ML estimates for possibly hypothetical materials (not first-principles results):

With ML-r²SCAN+rVV10, we obtain for the neutral Bi vacancy (Vac_Bi) in tetragonal V3AlBi in No. 139 (bismuth chemical potential at its upper limit) a formation energy of 2.70 eV.
With ML-r²SCAN with HSE06 band edges, we obtain for the TaMoN/GaN (000-1) contact (remark: this method failed a lab check) an electron barrier of 0.97 eV.
Calculations on tetragonal CaYMnTc3Ge4 in No. 123 with ML-DFT-r2SCAN yield a shear modulus of 62 GPa.
Calculations on a N substitutional on S (N_S) in monoclinic Bi2AsS2 in No. 12 (growth conditions giving the lowest defect formation energy) with ML-r²SCAN+rVV10 with HSE06 band edges (remark: further charges may be stable) yield a formation energy with Fermi level in mid gap of 2.48 eV.
Calculations on the monoclinic V5Sb2Te5P3 (100) surface in No. 15 with ML-DFT-r2SCAN yield a surface energy of 0.26 J/m2.
Calculations on triclinic NaLiTi2H2F12 in No. 1 with ML-DFT-r2SCAN yield a formation energy of -3.11 eV/atom.
Calculations on triclinic Hg3As4O12Cl2 in No. 2 with ML-r²SCAN+rVV10 yield a bulk modulus of 53 GPa.
Calculations on the amorphous SiO2/HfO2 interface modified by an oxide layer of 50 at.% Ba and 50 at.% La on a cation basis with ML-DFT-r2SCAN (remark: a learned potential made the glass; this method failed a lab check; the HfO2 is largely crystalline) yield a threshold shift of -1.063 V.
With ML-DFT-r2SCAN, we obtain for monoclinic LaTi6O12 in No. 12 a formation energy of -3.37 eV/atom.
Calculations on a dilute solid solution of germanium in cubic iridium in No. 225 with ML-DFT-r2SCAN yield a heat of solution from its element of 0.46 eV.
With ML-r²SCAN+rVV10 with HSE06 band edges, we obtain for monolayer h-BN on Sn(101) (remark: this method failed a lab check) an electron barrier of 2.82 eV.
Calculations on the cubic GaCu3 (100) surface in No. 221 with ML-DFT-r2SCAN yield a work function of 4.53 eV.
With ML-DFT-HSE06, we obtain for SmSbS3 in P21/c (remark: 4f levels left out) an estimated band gap of 2.14 eV.
With ML-HSE06 + spin-orbit coupling, we obtain for an InxGa1−xP (x = 0.5)/InxAl1−xAs (x = 0.1875) heterostructure (substrate: In0.25Al0.75As(001)) (remark: this method failed a lab check) an electron barrier from the first layer into the second of 0.20 eV.
With ML-DFT-r2SCAN, we obtain for the perovskite TbGaO3 (010) surface (from the bulk band edges) (remark: 4f levels left out) an ionization potential of 6.72 eV.
Calculations on SrAl4B34C6 in P4 with ML-r²SCAN+rVV10 yield a mean lattice thermal conductivity with one isotope of each element at 300 K by the Boltzmann equation in r2SCAN of 24.9 W/(m K).
Calculations on a-ZnO-In2O3-Ga2O3-GeO2 (13.9 mol% In2O3, 9.6 mol% GeO2 and 6.6 mol% Ga2O3, balance ZnO) with ML-DFT-r2SCAN (remark: a learned potential made the glass) yield a static dielectric constant of 13.2.
Calculations on orthorhombic Sc6RhCu2 in No. 71 with ML-DFT-r2SCAN yield a plasma frequency of 1.63 eV.
Calculations on norbergite (Mg3SiO4F2) (temp. 300 K) with ML-DFT-r2SCAN yield an isotopically pure lattice thermal conductivity of 10.1 W/(m K).
With ML-DFT-HSE06, we obtain for the triclinic BaCAs2O7 (100) surface in No. 2 (from the bulk band edges) an ionization potential of 7.98 eV.
With ML-DFT-r2SCAN, we obtain for Mn2Cu8Si2Pd7Au in P1 a formation energy of -0.28 eV/atom.
Calculations on the Mg2La/Ge (111) contact with ML-DFT-r2SCAN yield an interface energy of -1.10 J/m².
Calculations on rhombohedral Cu2TiBr6 in No. 148 with ML-r²SCAN+rVV10 yield an electron effective mass of 2.32 m_e.
Calculations on rhombohedral Sr6Ni2Se in No. 148 with ML-DFT-r2SCAN yield a plasma frequency of 1.68 eV.
Calculations on 1L SnO in contact with TiC (100) with ML-r²SCAN+rVV10 with HSE06 band edges (remark: this method failed a lab check) yield an electron barrier of 1.59 eV.
With ML-r²SCAN+rVV10 with HSE06 band edges, we obtain for a Ca2V2O7 (101)/cubic ZnS (100) junction a valence offset (film less substrate) of -2.49 eV.
With ML-r²SCAN with HSE06's shift, we obtain for a-Al2O3-GeO2-SiO2-HfO2 (28.4 mol% GeO2, 21.3 mol% SiO2 and 8.5 mol% HfO2, balance Al2O3) (remark: a learned potential made the glass; this method failed a lab check) an estimated Tauc gap of 5.19 eV.
With ML-DFT-PBEsol, we obtain for V4Sb7Se17 in P1 a bulk modulus of 30.7 GPa.
Calculations on monoclinic Ti16Mn7PbO48 in No. 12 with ML-r²SCAN+U yield a shear modulus of 93 GPa.
With ML-DFT-r2SCAN, we obtain for the trigonal Hf2RuC3 (0001) surface in No. 164 a work function of 4.27 eV.
With ML-r²SCAN with HSE06's shift, we obtain for amorphous In17Si37Ge8Se38 (remark: a learned potential made the glass; this method failed a lab check) an estimated Tauc gap of 0.99 eV.
Calculations on Sr3Al20ZnCo6Ni2 in Immm with ML-DFT-r2SCAN yield a plasma frequency of 3.05 eV.